Machine-learning estimates, not calculations

Within ML-predicted r2SCAN+rVV10, I41/amd Mo2N(001) on I4/mmm NbPd3(001) is found to have a work of separation of 4.34 J/m².